Surrogate-model predictions

Pt(100) covered by Nb3B2(111) / ML-predicted r²SCAN+rVV10 / separation work: 5.69 J m-2
Te(10-10) covered by Cu2HgSiTe4(110) / ML-predicted r²SCAN+rVV10 / separation work: 0.4 J m-2
Pm-3m YMg(111) on Fd-3m HfW2(111) / ML-predicted r²SCAN+rVV10 / separation work: 4.29 J m-2
WS2(0001) covered by Pd3Sn(111) / ML-predicted r²SCAN+rVV10 (remark: this method failed a lab check: work of separation) / separation work: 0.71 J m-2
P42/mnm V8N(100) on P4/mmm BaNb4O6(001) / ML-predicted r²SCAN+rVV10 / separation work: 2.69 J m-2
CaHBr(001) covered by Rh2O3(100) / ML-predicted r²SCAN+rVV10 / separation work: 0.85 J m-2
LaCuO2(01-12) covered by Cu3Au(110) / ML-predicted r²SCAN+rVV10 (remark: this method failed a lab check: work of separation) / separation work: 1.26 J m-2
Tc(0001) covered by MoSi2(101) / ML-predicted r²SCAN+rVV10 / separation work: 4.39 J m-2
Bi2Ru2O7(100) covered by Ni3Ge(100) / ML-predicted r²SCAN+rVV10 / separation work: 2.45 J m-2
Cmcm NbB(001) on P63/mmc Co(0001) / ML-predicted r²SCAN+rVV10 / separation work: 4.18 J m-2
Bi2O2S(021) covered by Ni2Ge(100) / ML-predicted r²SCAN+rVV10 (remark: this method failed a lab check: work of separation) / separation work: 1.21 J m-2
Fd-3m PrPt2(110) on I41/amd HfSiO4(101) / ML-predicted r²SCAN+rVV10 (remark: this method failed a lab check: work of separation) / separation work: 2.12 J m-2
TaNi3(010) covered by Ti2InN(0001) / ML-predicted r²SCAN+rVV10 / separation work: 5.3 J m-2
MgSe2(100) covered by TaAs(101) / ML-predicted r²SCAN+rVV10 (remark: this method failed a lab check: work of separation) / separation work: 1.78 J m-2
La2O2Te(102) covered by Y2C(10-14) / ML-predicted r²SCAN+rVV10 (remark: this method failed a lab check: work of separation) / separation work: 1.06 J m-2
Ir3Si4(100) covered by Y2BiO2(103) / ML-predicted r²SCAN+rVV10 / separation work: 1.9 J m-2
Bi4Te3(10-11) covered by ZrAl3(001) / ML-predicted r²SCAN+rVV10 (remark: this method failed a lab check: work of separation) / separation work: 1.49 J m-2
Pmn21 Cu2MgSiS4(010) on Pnma Cd2GeAs4(100) / ML-predicted r²SCAN+rVV10 / separation work: 0.61 J m-2
GdInO3(10-10) covered by YCuS2(100) / ML-predicted r²SCAN+rVV10 / separation work: 1.27 J m-2
P-6m2 NbN(10-10) on Cmc21 MoP2(111) / ML-predicted r²SCAN+rVV10 / separation work: 1.34 J m-2
LaCuOSe(102) covered by TiGe2(111) / ML-predicted r²SCAN+rVV10 (remark: this method failed a lab check: work of separation) / separation work: 0.8 J m-2
YCuS2(001) covered by GaP(111)B / ML-predicted r²SCAN+rVV10 / separation work: 0.71 J m-2
Pnnm CuSe2(010) on P4/nmm LaCuOSe(100) / ML-predicted r²SCAN+rVV10 (remark: this method failed a lab check: work of separation) / separation work: 0.53 J m-2
P63/mmc Ho(10-11) on P213 RhSi(110) / ML-predicted r²SCAN+rVV10 / separation work: 3.56 J m-2
Y6WO12(01-12) covered by CeO2(110) / ML-predicted r²SCAN+rVV10 / separation work: 1.94 J m-2
La(111) on VC(001) (rock salt structure) / ML-predicted r²SCAN+rVV10 (remark: this method has passed no lab check, and failed one on pairs that react) / ideal work of separation (W_sep): 2.49 J m-2
RbYS2(0001) covered by rhombohedral Al2O3(0001) / ML-predicted r²SCAN+rVV10 / separation work: 0.44 J m-2
HfN(100) covered by CoSn2(101) / ML-predicted r²SCAN+rVV10 / separation work: 1.74 J m-2
In2S3(001) covered by V3Sn(100) / ML-predicted r²SCAN+rVV10 (remark: this method failed a lab check: work of separation) / separation work: 2.13 J m-2
FeNi3(100) covered by ScAs(100) / ML-predicted r²SCAN+rVV10 / separation work: 2.8 J m-2
Ti(0001) on top of C-terminated tungsten carbide-type WC(0001) / ML-predicted r²SCAN+rVV10 (remark: this method has passed no lab check, and failed one on pairs that react) / ideal work of separation (W_sep): 10.04 J m-2
Ag2BaS2(10-11) covered by Ni3B(001) / ML-predicted r²SCAN+rVV10 (remark: this method failed a lab check: work of separation) / separation work: 1.95 J m-2